MgZrV₂O₈ in I4̄m2, 300 K / ML-r2SCAN / isotopically pure lattice thermal conductivity: 3.24 W/(m K)